formula  symmetry  case  theory  remark  result
Zn(0001)/MoSi₂(001) interface  -  -  ML-r²SCAN+rVV10  this method failed a lab check  interface separation energy 1.78 J m⁻²
Rb₃BSe₃  P6₃22, no. 182  -  ML-r2SCAN meta-GGA  -  ΔHf -1.07 eV atom⁻¹
BaCdO2  P-4m2  Cd migration by the vacancy mechanism, charge: 2, path: the easiest  ML-HSE06 on a learned potential's paths  -  migration energy ΔEm 1.31 eV
amorphous Ti76La24 oxide  -  -  ML-r²SCAN+rVV10  a learned potential made the glass  E-modulus 110 GPa